ML estimates for real and hypothetical materials (not first-principles results):

ML-r²SCAN+rVV10 with HSE06 band edges run on BeInAsTe [R3m], point defect Sn_In, in the growth that favours it most (remark: further charges may be stable) finished: formation energy for E_F in the middle of the band gap = 0.45 eV
ML-r²SCAN+rVV10 run on Rh(001) on LaB6(111) (calcium hexaboride structure) (remark: this method failed a lab check) finished: ideal work of separation (W_sep) = 3.69 J/m^2
ML-r2SCAN run on CsBa4NaNi3SnO13 [Pmm2] finished: hole effective mass m_p* = 4.5 m_e
ML-r2SCAN run on Pt, dilute Mn dopant finished: enthalpy of solution from the pure element = -2.15 eV
ML-r2SCAN run on Cs4LaP3O12 [Im-3m] finished: estimated band gap = 0.79 eV
ML-HSE06 run on Rb2CdBr2Cl2 [I4/mmm] finished: estimated band gap = 4.08 eV
ML-RPBE run on RbPd4Ir6Au2 [Immm], (001) surface finished: ΔE_OH* (RPBE) = 0.29 eV
ML-r²SCAN+rVV10 with HSE06 band edges run on ML MoTe2/HfN(100) interface (remark: this method failed a lab check) finished: electron Schottky barrier = 0.50 eV
ML-r2SCAN run on AcAu4 [I4/m] finished: room-temperature resistivity = 23.4 micro-ohm cm
ML-PBEsol run on MgZrCr2Ge2 [I4mm] finished: bulk modulus K = 118 GPa
ML-r²SCAN+rVV10 run on Si3IrTl4O4 [P2221] finished: estimated band gap = 0.07 eV
ML-r²SCAN with HSE06 band edges run on ScNiSi on Ga2AsP(110) (remark: this method failed a lab check) finished: electron Schottky barrier = 0.91 eV
ML-r²SCAN+rVV10 run on Sr(111) bonded to Si-ended A15-structured Mo3Si(110) (remark: this method failed a lab check) finished: ideal work of separation (W_sep) = 1.93 J/m^2
ML-r2SCAN run on (Ga,Zr)O_x-inserted amorphous SiO2/HfO2 (inserted cations: 75% Ga, 25% Zr) (remark: a learned potential made the glass; this method failed a lab check; the HfO2 is largely crystalline) finished: ΔV_th = 0.078 V
ML-r²SCAN+rVV10 run on TlYSe2 [R-3m] finished: electron effective mass m* = 0.85 m_e
an ML model of a dielectric-dependent hybrid + SOC run on NaTa0.75Nb0.25O3/SrSnO3 on LSAT(001) (remark: this method failed a lab check) finished: valence band offset (NaTa0.75Nb0.25O3 relative to SrSnO3) = 0.40 eV
ML-r²SCAN+rVV10 with HSE06 band edges run on ordered Mg0.5Cd0.5S [I-42d], point defect Mg_i (remark: further charges may be stable) finished: (+/0) donor level above the valence band = 3.07 eV
ML-r²SCAN+rVV10, quasi-harmonic to first order run on Hf2PbC MAX phase finished: mean linear thermal expansion coefficient at 300 K from r2SCAN = 7.6 ppm/K
ML-HSE06 + SOC run on GaPSb (62.5% Sb)/InAlP (18.75% In), coherently strained to (001)-oriented InP (remark: this method failed a lab check) finished: valence band offset (GaP0.375Sb0.625 relative to In0.1875Al0.8125P) = 0.98 eV
ML-r2SCAN run on Mo3Te4 [R-3], (10-11) surface finished: hydrogen adsorption energy calculated with the r²SCAN functional = 0.10 eV
ML-r2SCAN run on Ni6OSb [Fm-3m] finished: estimated band gap = 0.00 eV
ML-r²SCAN+U run on CaMgNi2W2S2O16 [C2/m] finished: formation energy per atom = -2.07 eV atom⁻¹
ML-r²SCAN, without spin-orbit coupling, over all directions run on YInS3 [Cmc2_1] finished: electron effective mass m* = 0.73 m_e
ML-r²SCAN+rVV10 run on cubic LaPb3(110)/cubic ScF3(110) interface (remark: this method failed a lab check) finished: separation work = 0.77 J/m^2